{"compound": "VPt/CdTe (001)", "method": "ML-r²SCAN with HSE06 band edges", "remark": "this method failed a lab check", "electron barrier [eV]": 0.6}
{"compound": "CaNi4As2", "space_group": "P42/mnm", "method": "ML-r²SCAN+rVV10", "bulk modulus [GPa]": 149}
{"compound": "Ir₂Pd₃ (0001) surface", "space_group": "R-3m, rhombohedral", "method": "ML-RPBE", "adsorption energy of H by RPBE [eV]": -0.3}
{"compound": "AlCo₂Si₆", "space_group": "P-3m1, trigonal", "method": "ML-r2SCAN meta-GGA", "predicted band gap [eV]": 0.0}
{"compound": "Zr₅AgBi₃", "space_group": "P6₃/mcm, hexagonal", "method": "ML-r2SCAN meta-GGA", "shear modulus [GPa]": 57}
{"compound": "KCd₄P₃", "space_group": "R-3m, rhombohedral", "system": "temperature: 300", "method": "ML-r²SCAN+rVV10", "mean lattice thermal conductivity with one isotope of each element at 300 K by the Boltzmann equation in r2SCAN [W/(m K)]": 1.2}
{"compound": "amorphous Co₀.₆₉Si₀.₂₄B₀.₀₇", "method": "ML-r2SCAN meta-GGA", "remark": "a learned potential made the glass", "density [g/cm³]": 7.6}
{"compound": "ZrSiO₄ (100)/Ba₂ZnN₂ (110) stack", "method": "ML-r²SCAN+rVV10", "remark": "this method failed a lab check", "work of separation [J/m²]": 1.1}
{"compound": "Nb₂Ru", "space_group": "Cmcm, orthorhombic", "method": "ML-r2SCAN meta-GGA", "bulk modulus [GPa]": 227}
{"compound": "SrSn2O3", "space_group": "Cmcm", "method": "ML-r2SCAN meta-GGA", "static dielectric constant": 11}
{"compound": "amorphous Te₀.₃Si₀.₂₇As₀.₂₃Se₀.₂", "method": "an ML model of a learned potential", "density [g/cm³]": 4.0}
{"compound": "RbAg(OH)₄", "space_group": "C2/m, monoclinic", "system": "Rb(H)", "method": "ML-DD-RSH-CAM", "remark": "further charges may be stable", "transition level above valence band (+1/0) [eV]": 2.0}
{"compound": "MgZrCuZn", "space_group": "F-43m, cubic", "method": "ML-r2SCAN meta-GGA", "plasma frequency [eV]": 4.9}
{"compound": "Au", "space_group": "Fm-3m", "system": "dilute Rh solute", "method": "ML-r2SCAN meta-GGA", "heat of solution from its element [eV]": 0.5}
{"compound": "Ge₃Mo₄S₁₁", "space_group": "P-3, trigonal", "method": "ML-r²SCAN+rVV10, without spin-orbit coupling, over all directions", "electron effective mass [m_e]": 0.9}
{"compound": "amorphous Se₀.₅₄Ga₀.₂₄S₀.₁₃Si₀.₀₉", "method": "ML-r²SCAN+rVV10", "remark": "a learned potential made the glass", "formation energy [eV/atom]": -0.5}
{"compound": "Ga₂AsP (112) [zincblende (110)] on a TaON (11-1) substrate", "method": "ML-r²SCAN+rVV10 with HSE06 band edges", "valence offset (film less substrate) [eV]": 2.0}
{"compound": "RbMg₄As₂P", "space_group": "P4/mmm, tetragonal", "method": "ML-HSE06 hybrid DFT", "predicted band gap [eV]": 1.9}
{"compound": "AlB2-type YSi₂ (10-11)/CaWO₄ (001) interface", "method": "ML-r²SCAN+rVV10 with HSE06 band edges", "remark": "this method failed a lab check", "electron barrier [eV]": 0.7}
{"compound": "Ba₂BiCoO₅", "space_group": "Pbcm, orthorhombic", "method": "ML-r²SCAN+U", "electron effective mass [m_e]": 17}
{"compound": "CsLaUH₂Br₁₁", "space_group": "P-1, triclinic", "method": "ML-r²SCAN+rVV10", "predicted band gap [eV]": 1.6}
{"compound": "ZrH on H-terminated diamond(111)", "method": "ML-r2SCAN meta-GGA", "interface energy [J/m²]": 0.5}
{"compound": "amorphous As33Ga9Ge17Se41", "method": "ML-r²SCAN+D3", "remark": "a learned potential made the glass", "predicted gap without tail states [eV]": 1.5}
{"compound": "AlAs₁₋ₓPₓ (x = 0.3125)/In₀.₂₅Al₀.₁₂₅Ga₀.₆₂₅As grown on GaAs(110)", "method": "ML-HSE06 with spin–orbit coupling", "remark": "this method failed a lab check", "hole barrier from the first layer into the second [eV]": -0.7}
{"compound": "Ag₂MoO₄", "space_group": "I-42m, tetragonal", "method": "ML-HSE06 hybrid DFT", "electronic permittivity": 3.7}
{"compound": "Li (110)/Hf-terminated HfB₂ (0001)", "method": "ML-r²SCAN+rVV10", "remark": "this method failed a lab check", "work of separation [J/m²]": 2.2}
{"compound": "CaAs2O6", "space_group": "Pnma", "method": "ML-r2SCAN meta-GGA", "remark": "without LO-TO splitting", "highest zone-center phonon [cm-1]": 841}
{"compound": "Ra₃LaRhO₆", "space_group": "R-3c, rhombohedral", "method": "ML-r2SCAN meta-GGA", "static dielectric constant": 17}
{"compound": "SnTe", "space_group": "Pnma, orthorhombic", "system": "Sn_Te + Te_Sn antisite pair, charge: 0", "method": "ML-r²SCAN+rVV10", "energy to exchange two nearby atoms [eV]": 1.9}
{"compound": "GaN", "space_group": "P63mc", "system": "V on Ga's site", "method": "an ML model of the study of a defect (r²SCAN, against HSE06's band edges)", "remark": "further charges may be stable", "defect's formation energy in mid-gap, under the growth that favours it [eV]": 0.9}
{"compound": "TiCd3Hg2Te7", "space_group": "P-1", "method": "ML-r²SCAN+rVV10", "shear modulus [GPa]": 11}
{"compound": "Sc2Ti3O9", "space_group": "C2/m", "system": "N on O's site", "method": "ML-HSE06 hybrid DFT", "remark": "further charges may be stable", "transition level above valence band (0/-1) [eV]": 1.5}